Properties predicted by machine learning (not simulated directly):

With ML-r2SCAN+rVV10, we obtain for tetragonal silver aluminum selenide (103) deposited on tetragonal silver indium selenide (103) (remark: this method failed a lab check) a work of separation of 1.4 J/m².
Calculations on F-43m GaP(110) on F-43m InP(110) with ML-r2SCAN+rVV10 with HSE06 band edges yield a valence offset (film less substrate) of 0.0 eV.
Calculations on amorphous K18.4Si18.4Na11.6O51.7 with ML-r²SCAN (remark: a learned potential made the glass) yield a static dielectric constant of 6.8.
With ML-r²SCAN, we obtain for FeCo6Cu12Ni10Pd3 (Pm) a bulk modulus of 192 GPa.